Output of a DFT surrogate for possibly hypothetical materials

Fe3Ir21Ni33V14Zn (Pmmm, orthorhombic); ML-r²SCAN; Poisson's ratio ν 0.302
GeIn2Na3 (P-6m2, hexagonal); ML-r²SCAN; Poisson's ratio ν 0.256
Fe2Ni9Pt (P4/mmm, tetragonal); ML-r²SCAN; Poisson's ratio ν 0.307
Ba3Hf2Se7 (I4/mmm, tetragonal); ML-r²SCAN; Poisson's ratio ν 0.279
AlBiPt2Zr2 (P-62m, hexagonal); ML-r²SCAN; Poisson's ratio ν 0.324
As4Ca2Ni3Te (P-4m2, tetragonal); ML-r²SCAN; Poisson's ratio ν 0.348
GaHf5Nb14Sb4Ta (Cmcm, orthorhombic); ML-r²SCAN; Poisson's ratio ν 0.350
Sc6Si2AsSe3 (C2/m); ML-r²SCAN; Poisson's ratio ν 0.224
rhombohedral F3Ga; ML-r²SCAN; Poisson's ratio ν 0.100
Sr2Mn2NiGe5As3 (P-4m2); ML-r²SCAN; Poisson's ratio ν 0.299
BaCd (Pm-3m, cubic); ML-r²SCAN; Poisson's ratio ν 0.245
PbPtGeO6 (P-31c); ML-r2SCAN+U; Poisson's ratio ν 0.296
C10H13Te11La (P-1, triclinic); ML-r2SCAN+rVV10; Poisson's ratio ν 0.280
Mg2Pd2ScSn (Imm2, orthorhombic); ML-r²SCAN; Poisson's ratio ν 0.344
As2Fe2Mg (I4/mmm, tetragonal); ML-r²SCAN; Poisson's ratio ν 0.363
SrIr2O5 (P4bm); ML-r²SCAN; Poisson's ratio ν 0.305
AsGaSiSr2 (P21/m, monoclinic); ML-r2SCAN+rVV10; Poisson's ratio ν 0.264
LiSbSe2 (P-1); ML-r2SCAN+rVV10; Poisson's ratio ν 0.251
CrMg5 (I4/m, tetragonal); ML-r²SCAN; Poisson's ratio ν 0.255
Be12Ta (I4/mmm, tetragonal); ML-r²SCAN; Poisson's ratio ν 0.109
Ag2AsSe5 (Pmm2, orthorhombic); ML-r2SCAN+rVV10; Poisson's ratio ν 0.346
BaCo2GeP (I4mm, tetragonal); ML-r²SCAN; Poisson's ratio ν 0.242
BiInMg6 (Amm2, orthorhombic); ML-r²SCAN; Poisson's ratio ν 0.349
Ga5Zn2 (C2/m, monoclinic); ML-r²SCAN; Poisson's ratio ν 0.408
Al4B8InSi2Y3 (P4/nmm, tetragonal); ML-r²SCAN; Poisson's ratio ν 0.216
Ba2CdMg2O16Si4Sr3 (P3m1, trigonal); ML-r²SCAN; Poisson's ratio ν 0.263
Ag3Ge2Nb7 (I4/mmm, tetragonal); ML-r²SCAN; Poisson's ratio ν 0.364
CuOSSn (P4/nmm, tetragonal); ML-r²SCAN; Poisson's ratio ν 0.305
Cu2La4O (I4/mmm, tetragonal); ML-r²SCAN; Poisson's ratio ν 0.346
CuGe4Li3 (Pmm2, orthorhombic); ML-r²SCAN; Poisson's ratio ν 0.246
PdNb3Ir4 (P4/mmm); ML-r²SCAN; Poisson's ratio ν 0.324
B6O12Sr2Zn (Pnnm, orthorhombic); ML-r²SCAN; Poisson's ratio ν 0.271